# Estimates from a network trained on simulations for materials that may not exist

We ran ML-r²SCAN on C₂CrPt₂ (001) [C2] and found that its surface energy per unit area is 1.53 J m⁻².
We ran ML-r2SCAN+rVV10 on Cl₂F₂Ti [C2/c] and found that its estimated band gap is 2.79 eV.
We ran ML-r²SCAN on the (10-11) surface of Sc2CdN [P63/mmc] and found that its WF is 3.40 eV.
We ran ML-r²SCAN on Mn2AuN [P63/mmc] and found that its ħω_p is 3.12 eV.
We ran ML-r²SCAN on GaScSi [P4/nmm] and found that its E_f is -0.51 eV per atom.
We ran ML-r2SCAN+U on F₆GeV (101̄1) [R3̄] (from the bulk band edges) and found that its VBM depth below vacuum is 6.12 eV.
We ran ML-r2SCAN+D3 on amorphous Si8As78Te14 (remark: a learned potential made the glass) and found that its formation energy is 0.06 eV per atom.
We ran ML-r²SCAN on amorphous Si79Sr13Nb8 oxide (remark: a learned potential made the glass) and found that its static dielectric constant is 5.80.
When Ag₂InO₄Sc (011̄2) [P3̄m1] (from the bulk band edges) is calculated with ML-HSE, the VBM depth below vacuum is 6.03 eV.
We ran ML-DD-RSH-CAM with spin-orbit coupling on Mo₂OTe₃ [P6₃/mmc] and found that its estimated band gap is 0.82 eV.
We ran ML-r²SCAN on Ta2Si3As [Pmma] and found that its bulk elastic modulus is 174 GPa.
We ran ML-r²SCAN on Ga₁₂SiTe₂₀ (130) [I4̄] and found that its VBM depth below vacuum is 5.27 eV.